Output of a DFT surrogate for possibly hypothetical materials

When the (1 1 0) surface plane of Ag2SnTe2S [Cmc21] is calculated with ML-DFT-r2SCAN, the O adsorption energy (r2SCAN) is 1.69 eV.
We ran ML-DFT-PBEsol on Li5AmCo2Sb3 [R3] and found that its electron-phonon resistivity at 300 K is 76 uOhm cm.
We ran ML-r2SCAN with HSE06 band edges on interstitial lithium (Li_i) in antimonic oxide [C2/c] (remark: further charges may be stable) and found that its ε(+/0) − Ev is 2.57 eV.
When Ra3Hf5Mg2N10 [Cmce] is calculated with ML-DFT-HSE06, the estimated VBM–CBM gap is 1.85 eV.
When MoNi4 deposited on Ge (001) is calculated with ML-r2SCAN with HSE06 band edges (remark: this method failed a lab check), the Ec − EF at the interface is 0.59 eV.
When Cs2CoSe2 [Ibam] is calculated with ML-r2SCAN+rVV10, the incompressibility is 21.6 GPa.
When YC3N5 [Pbca] is calculated with ML-DFT-r2SCAN, the high-frequency dielectric constant is 3.95.
We ran ML-DFT-r2SCAN on LiCrTe2 [I41/amd] and found that its shear modulus G is 28.3 GPa.
When Ti5Be2Zn2Cr5B16 [R-3m] is calculated with ML-DFT-r2SCAN, the estimated VBM–CBM gap is 0.00 eV.
When a BaMg2Bi2 (0001) (P-3m1)/TiS3 (10-1) (P21/m) heterostructure is calculated with ML-r2SCAN+rVV10 with HSE06 band edges, the VBO (BaMg2Bi2 relative to TiS3) is 1.01 eV.
We ran ML-DFT-r2SCAN on an isolated Zn impurity in elemental silicon [I41/amd] and found that its impurity solution energy relative to its pure element is 0.65 eV.
We ran ML-r2SCAN+rVV10 on Mg3In4Bi5 [C2/m] and found that its formation energy is -0.05 eV per atom.
We ran an ML model of a dielectric-dependent hybrid with spin–orbit coupling on the β-Ga1.25Al0.75O3–β-Al0.25In0.25Ga1.5O3 heterointerface, (010) orientation, at the in-plane lattice constant of β-Al0.25In0.25Ga1.5O3 (remark: this method failed a lab check) and found that its CBO (β-Al0.25In0.25Ga1.5O3 relative to β-Al0.75Ga1.25O3) is -0.73 eV.
When Si0.78125Ge0.125Sn0.09375/Si0.875Sn0.125 on Ge(001) is calculated with ML-HSE06 with spin–orbit coupling (remark: this method failed a lab check), the CBO (Si0.875Sn0.125 relative to Si0.78125Ge0.125Sn0.09375) is -0.03 eV.
We ran ML-DFT-HSE06 on Na2PbZrSe4 [P2/m] and found that its estimated VBM–CBM gap is 0.66 eV.
When O vacancy in Nb6O13(TeO3)2 [P63/m] (in the growth that favours it most) is calculated with ML-r2SCAN+rVV10 with HSE06 band edges (remark: further charges may be stable), the formation energy with the Fermi level at midgap is 0.70 eV.
When Mg8Sc6Ga8Pd9Rh4 [P3m1] is calculated with ML-DFT-r2SCAN, the formation energy is -0.75 eV per atom.
When Mg15Zn15Ru2O32 [P1] is calculated with ML-r2SCAN+rVV10 (remark: without LO-TO splitting), the ω_max(Γ) is 639 cm⁻¹.
We ran ML-DFT-r2SCAN on a neutral Sb vacancy in Ca7Sb3 [P63mc] (Sb-rich) and found that its defect formation energy is 3.90 eV.
We ran ML-r2SCAN+rVV10 on C12H8Cl2N2O4Se [P-1] and found that its effective hole mass is 6.8 m₀.
When the β-Ga1.75In0.25O3–β-AlGa0.75In0.25O3 heterointerface, (−201) orientation, at the in-plane lattice constant of β-Al0.75Ga1.25O3 is calculated with an ML model of a dielectric-dependent hybrid with spin–orbit coupling (remark: this method failed a lab check), the CBO (β-AlIn0.25Ga0.75O3 relative to β-In0.25Ga1.75O3) is 0.69 eV.
When a neutral Se vacancy in ZnMgSe2 [R3m] (Se-rich) is calculated with ML-r2SCAN+rVV10, the defect formation energy is 4.00 eV.
We ran ML-r2SCAN+rVV10 on the single-layer ZrS3/HfSiS interface and found that its unrelaxed work of adhesion is 0.31 J/m².
When Ga2SiSe [I-42d] is calculated with ML-r2SCAN, without spin-orbit coupling, over all directions, the effective mass of electrons is 0.276 m₀.
We ran ML-DFT-r2SCAN on a neutral vacancy on the scandium sublattice (V_Sc) in Sc3InP [Pm-3m] (at the Sc-rich extreme) and found that its defect formation energy is 1.65 eV.
We ran ML-DFT-r2SCAN on Ca5Th6MgZr6O30 [C2/c] and found that its estimated VBM–CBM gap is 4.53 eV.
We ran ML-DFT-r2SCAN on Hf3Ag3Sn2Pt4 [P-6m2] and found that its plasma frequency is 3.00 eV.
When ZnSe/Zn0.9375Cd0.0625Se on Ge(001) is calculated with ML-HSE06 with spin–orbit coupling (remark: this method failed a lab check), the VBO (ZnSe relative to Zn0.9375Cd0.0625Se) is -0.01 eV.
We ran ML-r2SCAN with HSE06 band edges on ErAu deposited on c-BN (001) (remark: this method failed a lab check; 4f levels left out) and found that its Ec − EF at the interface is 3.26 eV.
When a cobalt-on-germanium substitution (Co_Ge) in KTlGeF6 [P312] (under the most favorable growth conditions for the defect) is calculated with ML-r2SCAN with HSE06 band edges (remark: further charges may be stable), the formation energy with the Fermi level at midgap is -0.10 eV.
We ran ML-DFT-r2SCAN on amorphous SiO2/HfO2 with a dipole layer of Pm oxide (remark: a learned potential made the glass; this method failed a lab check; the HfO2 is largely crystalline) and found that its ΔVth is -0.546 V.
We ran ML-r2SCAN+rVV10 with HSE06 band edges on a BeTe (100) (F-43m)/CaF2 (111) (Fm-3m) heterostructure and found that its VBO (BeTe relative to CaF2) is 6.20 eV.